These calculated values have been blurred a little, so none is exact.

Method: approximate hybrid DFT (HSE06); property: band line-up shift (GaAs minus Ge); structure: Sn_Ge at the GaAs/Ge(001) heterointerface (1.55×10¹⁴ per cm²); value: -0.03 eV.
We consider Se-doped Ru at 550 K, for which the approximate DFT (r2SCAN) grain-boundary segregation free energy ΔG_seg is about -1.4 eV.
Our approximate hybrid DFT (HSE06) estimate of the Ec − ε(+3/+4) for the La-N pair (La(Hf)–N(O)) in zircon-type HfSiO4 (remark: La_Hf–N_O(+4) may not be converged; the host may rearrange around La_Hf–N_O(+3); the host may rearrange around La_Hf–N_O(+4)) is 6.0 eV.
Approximate PBE0 predicts the ε(0/+1) − Ev for the vacancy-H pair (V(Si)–H(i)) in zircon (ZrSiO4) (remark: the host may rearrange around v_Si–H_i(+1); the host may rearrange around v_Si–H_i(0)) to be about 2.30 eV.
The approximate r2SCAN+rVV10 with HSE06 band edges value of the barrier height for electrons going from the substrate to the film for R-3m Sb2Te2Se(0001) on Fd-3m La2Zr2O7(110) is about -3.6 eV.
System: a film of hexagonal InGaO3(0001) on rhombohedral Ba3Nb2O8(0001); functional: approximate r2SCAN+rVV10 with HSE06 band edges; barrier height for electrons going from the substrate to the film: about -3.13 eV.
Going by approximate r2SCAN+rVV10 with HSE06 band edges, the barrier height for holes going from the film to the substrate for a film of orthorhombic Sb2Se3(101) on tetragonal LaOCl(001) should be about 1.59 eV.
The entry for F on O's site next to N on O's site in HfSiO4 (I41/amd) records the approximate hybrid DFT (HSE06) metastable Ec − ε(−1/0) as 0.48 eV.
For the Ga-N pair (Ga(Zr)–N(O)) in monoclinic ZrO2, the ε(−2/+2) − Ev expected from approximate DFT (r2SCAN) is 1.51 eV.
With approximate hybrid DFT (HSE06), the metastable Ec − ε(−3/−2) for the B-Sn pair (B(Si)–Sn(Si)) in α-quartz SiO2 (remark: the host may rearrange around B_Si–Sn_Si(-3); B_Si–Sn_Si(-3) may not be converged) is 0.71 eV.
At the approximate DFT (r2SCAN) level, the E_seg per defect for the Σ11(113) boundary of rhodium with S solute in interstice 1 is about -0.51 eV.
Within approximate hybrid DFT (HSE06), the metastable Ec − ε(−1/0) for a substitutional Ge impurity at the La site in hexagonal La2O3 comes to about 2.5 eV.
System: RuAl(110) on a SrO(001) substrate (remark: this method failed a lab check: a work of adhesion's change between two substrates); functional: approximate r2SCAN+rVV10; work of interfacial separation per unit area: about 0.76 J m⁻².
The entry for the N-Ta pair (N(O)–Ta(Hf)) in HfO2 (Pca2_1, orthorhombic) (remark: some electrons of N_O–Ta_Hf(-5) may be the host's own; N_O–Ta_Hf(-5) may not be converged; some electrons of N_O–Ta_Hf(-6) may be the host's own; N_O–Ta_Hf(-6) may not be converged) records the approximate DFT (r2SCAN) ε(−6/−5) − Ev as about 5.09 eV.
